ML-r2SCAN+rVV10 predicts that Ge3Te2Se (P3m1) has a predicted Eg of 0.6 eV.

ML-r2SCAN+rVV10 with HSE06 band edges gives Pm-3n Nb3Au(111) on C2/c Lu2SiO5(11-1) (remark: this method failed a lab check) a Schottky barrier height for electrons of 1.8 eV.

ML-HSE06 gives the (100) surface of BeHgZn2Te4 (I-42m) (from the bulk band edges) an ionization potential of 5.5 eV.

ML-r2SCAN gives glassy Hf0.63Al0.37O1.815 (remark: a learned potential made the glass) an ε(0) of 16.

ML-HSE06 predicts that CdYKSe3 (#63) has a predicted Eg of 3.0 eV.

an ML model of a dielectric-dependent hybrid+SOC gives Ba0.5Sr0.5Zr0.25Ge0.75O3/AgNbO3 on SrTiO3(001) (remark: this method failed a lab check) a conduction band lineup (AgNbO3 measured from Ba0.5Sr0.5Zr0.25Ge0.75O3) of -1.4 eV.

ML-r2SCAN+rVV10 gives cubic CdS(110)/tetragonal CuAlS2(110) (remark: this method failed a lab check) a work of separation (WoS) of 0.6 J/m^2.

ML-rev-vdW-DF2 gives Sn3La4 (#166) a predicted Eg of 0.0 eV.

ML-r2SCAN predicts that glassy Sn0.71In0.29OxNy (N/(N+O) = 0.46) (remark: a learned potential made the glass) has an ε(0) of 20.

ML-r2SCAN gives Zn2AuCs2 (#156) a shear elastic modulus of 5 GPa.

ML-r2SCAN predicts that the (010) surface of Sc3Ti2Ga3 (Pnma) has a surface energy γ of 1.6 J/m^2.

ML-DD-RSH-CAM with spin-orbit coupling gives MoK3O5 (#57) a predicted Eg of 6.5 eV.

ML-r2SCAN with hybrid band edges predicts that Ge2In2O5 in contact with 4H-SiC (remark: a learned potential made the glass; this method failed a lab check) has a conduction band offset (Ge2In2O5 relative to 4H-SiC) of -1.8 eV.

ML-r2SCAN+rVV10 gives single-layer PtS2 in contact with Cu(110) a work of separation without relaxation of 1.4 J/m^2.

ML-HSE06 gives Sr3RhC2O9 (P63mc) a predicted Eg of 1.6 eV.

ML-r2SCAN gives Be3Tl on amorphous ZrO2 with 4.5 O/nm² between them (remark: a learned potential made the glass) an ideal work of separation with unrelaxed surfaces of 3.7 J/m^2.

ML-r2SCAN predicts that Ag5Ga21MgY4 (#148) has a predicted Eg of 0.0 eV.

ML-r2SCAN predicts that the Cd2SeTe(110)/CaAu5 interface has a specific interface energy γi of -0.1 J/m^2.

ML-r2SCAN+U predicts that Na3Cr2FeF18 (R3) has a K0 of 16 GPa.

ML-r2SCAN and HSE06 predicts that AlNiY3S7 (#173) has a high-frequency dielectric constant of 6.2.

ML-r2SCAN predicts that lithium metatitanate (Li2TiO3) (#15) has a static εr of 35.

ML-r2SCAN with HSE06 band edges gives the Ge(111)/Rh2P interface (remark: this method failed a lab check) a Schottky barrier height for electrons of 0.6 eV.

ML-r2SCAN gives ZrSrSi2O7 (#5) an effective mass of holes of 3.2 m₀.

ML-HSE06+SOC predicts that the In0.1875Al0.375Ga0.4375As/Cd0.625Zn0.375S heterojunction (substrate: GaAs(001)) (remark: this method failed a lab check) has a conduction band lineup (Zn0.375Cd0.625S measured from In0.1875Al0.375Ga0.4375As) of -0.6 eV.